Estimates, from a fitted model

# ML-estimated Young's modulus E [GPa]; ML-estimated thermal conductivity [W m⁻¹ K⁻¹]; ML-estimated atomic volume [Å³ per atom]
CeZr2O6: 206, 4.76, 12.50
Ta0.87W0.13C: 510, 32.5, 10.84
OsGa2: 267, 7.7, 14.21
Si0.6Ge0.4B0.015C1.017 [P63mc]: 397, 94, 11.03
Pt6Ge5: 150, 9.5, 16.11
Mn2SiN2 [Cmmm]: 242, 10.6, 10.37
Ta4TiCN4: 464, 23.2, 10.55
Pr3NO3: 145, 2.25, 16.23